Neural-network predictions for possibly hypothetical materials.

Within ML-r2SCAN+rVV10 with HSE06 band edges, a film of Cu3Au (111) on baddeleyite-type zirconia (111) is found to have a φ_Bn of 1.46 eV.

Y2Cr2In2Se3O6 (space group R3m) was studied in ML-r2SCAN and HSE06, where its static relative permittivity equals 16.2.